Crystal & Symmetry & Theory & Result \\
\hline
hexagonal Ru4Ir6AgMg7 & P-6m2, #187 & ML-r2SCAN & Drude plasma energy ħΩ_p 4.15 eV \\
monoclinic Ir3Rh3Ga2 & Pm, #6 & ML-r2SCAN & Drude plasma energy ħΩ_p 3.99 eV \\
hexagonal Zr3OsY10 & P6_3/mmc, #194 & ML-r2SCAN & Drude plasma energy ħΩ_p 1.46 eV \\
HfZn & Cmcm & ML-r2SCAN & Drude plasma energy ħΩ_p 4.58 eV \\
orthorhombic Al2La3Ge3 & Cmcm, #63 & ML-r2SCAN & Drude plasma energy ħΩ_p 2.25 eV \\
hexagonal V2CTe & P6_3/mmc, #194 & ML-r2SCAN & Drude plasma energy ħΩ_p 3.04 eV \\
orthorhombic Mg3In7Ga2Si2Ni2 & Amm2, #38 & ML-r2SCAN, from the Fermi surface & mean plasma frequency 4.75 eV \\
SrZn2AsAl & I4mm & ML-r2SCAN & Drude plasma energy ħΩ_p 3.96 eV \\
rhombohedral ZrCaP2 & R-3m, #166 & ML-r2SCAN+rVV10 & Drude plasma energy ħΩ_p 2.15 eV \\
VMoPd3 & C2/m & ML-r2SCAN & Drude plasma energy ħΩ_p 2.73 eV \\
monoclinic Ni4Hf2Sr8Ge9 & Pm, #6 & ML-r2SCAN, from the Fermi surface & mean plasma frequency 2.06 eV \\
monoclinic NiTi3Si3 & C2/m, #12 & ML-r2SCAN & Drude plasma energy ħΩ_p 2.16 eV \\
hexagonal AuPd3YB & P6/mmm, #191 & ML-r2SCAN & Drude plasma energy ħΩ_p 4.40 eV \\
cubic Fe4TaY & F-43m, #216 & ML-r2SCAN & Drude plasma energy ħΩ_p 3.36 eV \\
Al2GeSb2 & P63/mmc & ML-r2SCAN+rVV10 & Drude plasma energy ħΩ_p 2.42 eV \\
tetragonal TaSrO3 & P4/mbm, #127 & ML-r2SCAN & Drude plasma energy ħΩ_p 4.84 eV \\